A fitted model's guesses for known or invented materials (not simulated directly)

[ML-r²SCAN] GaVY2 (P21/m): plasma frequency = 1.68 eV